Output of a DFT surrogate for known or invented materials

BaSb$_{2}$F$_{12}$ in P-1, H$_{i}$ defect, in the growth that favours it most
functional: ML-r²SCAN+rVV10 with HSE06 band edges
remark: further charges may be stable
formation energy E$_{f}$ of the defect with charge 0 for a Fermi level at the top of the valence band: 1.9 eV